Estimated by a model fitted to DFT

ML-predicted r2SCAN+rVV10 run on Pm-3m Ba3SnO(100) on P6/mmm NdGa2(10-11) finished: work of separation = 1.5 J/m²
ML-predicted r2SCAN+rVV10 run on P21/c MoO2(10-1) on Pm-3m FeNi3(111) finished: work of separation = 2 J/m²
ML-predicted r2SCAN+rVV10 run on FeB-type TiB (001) on a L12 ThRh3 (100) substrate finished: work of separation = 5.6 J/m²
ML-predicted r2SCAN+rVV10 run on cubic HfC (100) on an orthorhombic Ca2Ge (001) substrate (remark: this method failed a lab check: work of separation) finished: work of separation = 1.3 J/m²
ML-predicted r2SCAN+rVV10 run on orthorhombic BaI2 (100) on a tetragonal Na2HgO2 (001) substrate finished: work of separation = 0.2 J/m²
ML-predicted r2SCAN+rVV10 run on C2/m Nb2Se(100) on P63/mmc Lu(0001) finished: work of separation = 2.6 J/m²
ML-predicted r2SCAN+rVV10 run on Fm-3m InTe(100) on P41212 SiO2(001) (remark: this method failed a lab check: work of separation) finished: work of separation = 0.9 J/m²
ML-predicted r2SCAN+rVV10 run on body-centered cubic Nb (111) on a rhombohedral CaGa2As2 (10-14) substrate (remark: this method failed a lab check: work of separation) finished: work of separation = 2.4 J/m²
ML-predicted r2SCAN+rVV10 run on cubic BaNbO3 (100) on a rhombohedral Ni3Se2 (01-12) substrate finished: work of separation = 1.2 J/m²
ML-predicted r2SCAN+rVV10 run on cubic La2Hf2O7 (110) on a cubic antiperovskite Na3OCl (110) substrate finished: work of separation = 0.9 J/m²
ML-predicted r2SCAN+rVV10 run on rhombohedral RbLuSe2 (0001) on an orthorhombic BaAu2P4 (001) substrate finished: work of separation = 0.4 J/m²
ML-predicted r2SCAN+rVV10 run on tetragonal PbTiO3 (100) on a tetragonal CuInSe2 (110) substrate finished: work of separation = 0.7 J/m²
ML-predicted r2SCAN+rVV10 run on hexagonal Ta2GaC (0001) on an orthorhombic PtF4 (010) substrate (remark: this method failed a lab check: work of separation) finished: work of separation = 6.2 J/m²
ML-predicted r2SCAN+rVV10 run on cubic SrTl (111) on a tetragonal Ta2Ni (110) substrate finished: work of separation = 2.6 J/m²
ML-predicted r2SCAN+rVV10 run on CuAu(101) on HfO2(111) (baddeleyite structure) (remark: this method failed a lab check: a work of adhesion's change between two substrates) finished: work of separation = 0.9 J/m²
ML-predicted r2SCAN+rVV10 run on tetragonal SrWO4 (112) on a rhombohedral NaYS2 (0001) substrate finished: work of separation = 0.5 J/m²